# A fitted model's guesses for possibly hypothetical materials (not simulated directly)

Within ML-r2SCAN, Rh2VCo9 [P4/mmm] is found to have a bulk modulus of 208 GPa.